| Compound | Space group | System | Theory | Remark | Result |
|---|---|---|---|---|---|
| KSbO₃(0001) | #148 | - | ML-r2SCAN+rVV10 | - | ionization potential 4.14 eV |
| K₂BiSe₃ (potassium bismuth selenide) | #71 | - | ML-r2SCAN+rVV10 | - | bulk modulus B0 27.8 GPa |
| ilmenite-type CaSnO₃(0001)/In₂O₃(100) junction | - | - | ML-r2SCAN+rVV10 with HSE06 band edges | - | valence band offset of CaSnO₃ with respect to In₂O₃ -0.26 eV |
| YIn₃Se₆ (yttrium indium selenide) | #166 | - | ML-r2SCAN+rVV10 | - | ΔEf -0.99 eV/atom |
| F-43m GaN(110) on R-3m Sr2NBr(10-14) | - | - | ML-r2SCAN+rVV10 with HSE06 band edges | - | valence band offset of GaN with respect to Sr₂NBr -0.58 eV |
| La₂₄TiB₇N₃₂ | #1 | - | ML-r2SCAN | - | predicted bandgap 0.05 eV |
| Si₁₋ₓGeₓ (x = 0.875)/Si₁₋ₓGeₓ (x = 0.96875) on Ge(110) | - | - | ML-HSE06+SOC | this method failed a lab check | conduction band offset of Si₀.₀₃₁₂₅Ge₀.₉₆₈₇₅ with respect to Si₀.₁₂₅Ge₀.₈₇₅ -0.01 eV |
| TaIr₃/GaAs(100) Schottky junction | - | - | ML-r2SCAN | - | specific interface energy γi 1.35 J/m2 |
| Al₂TlIn₇Si₂S₁₄ | #52 | at 300 K | ML-r2SCAN | - | isotopically pure lattice thermal conductivity 0.56 W m-1 K-1 |
| film of BaMg₂Sb₂(0001) on CaO₂(001) | - | - | ML-r2SCAN+rVV10 | this method failed a lab check | work of separation W_sep 1.67 J/m2 |
| GaN covered by Hf₀.₉Mg₀.₁S₁.₉ | - | - | ML-r2SCAN with hybrid band edges | a learned potential made the glass; this method failed a lab check | CBO (Hf₀.₉Mg₀.₁S₁.₉ relative to GaN) 0.99 eV |
| Ba7Hf7Zn9S31 | I4mm | - | ML-r2SCAN+rVV10 | - | effective mass of electrons 0.76 m_0 |
| Y₂Ta₇Fe₃Se₂₁ (yttrium tantalum iron selenide) | #21 | - | ML-r2SCAN+rVV10 | - | bare plasma frequency ωpl 1.02 eV |
| ordered Ba₀.₅Ca₀.₅IrSi(102) | #99 | - | an ML model of the study of adsorption in HSE06+D4 (starting from r2SCAN+rVV10's structures) | - | S adsorption energy (HSE06+D4) -2.81 eV |
| MgCd₂Te₂S | #44 | temperature: 300 | ML-r2SCAN+rVV10 | - | average LTC at 300 K excluding isotope scattering, from r2SCAN Boltzmann transport calculations 3.9 W m-1 K-1 |
| K2Ni12As7 | P-6 | (10-10) surface | ML-r2SCAN | - | work function 3.47 eV |
| CaO(100)/KrF₂(101) junction | - | - | ML-r2SCAN+rVV10 with HSE06 band edges | - | valence band offset of CaO with respect to KrF₂ 2.39 eV |
| LiAg3Sn4Se2S6 | P-1 | (101) surface | ML-r2SCAN | - | ionization potential 5.22 eV |
| non-crystalline Ge–Sb–Se (36 at.% Ge, 31 at.% Sb and 33 at.% Se) | - | - | ML-r2SCAN+rVV10 | a learned potential made the glass | energy of formation from the elements -0.01 eV/atom |
| BaLaAuTe₃ (barium lanthanum gold telluride) | #63 | - | ML-HSE06 | - | ε∞ 8.01 |
| SrB₄O₇ | #15 | migration of the Sr interstitial, ion charge: 2, path: the easiest | ML-HSE06 on a learned potential's paths | - | migration energy 1.99 eV |
| BiGa₃O₆ (bismuth gallium oxide) | #57 | (110) facet | ML-r2SCAN+rVV10 | - | ionization potential 6.49 eV |
| amorphous Nb49Ti32Ga19 oxide | - | - | ML-r2SCAN+rVV10 | a learned potential made the glass | modulus of elasticity 87 GPa |
| Si-terminated RuSi(111) with a CuAu(101) overlayer | - | - | ML-r2SCAN+rVV10 | this method failed a lab check | work of separation W_sep 2.56 J/m2 |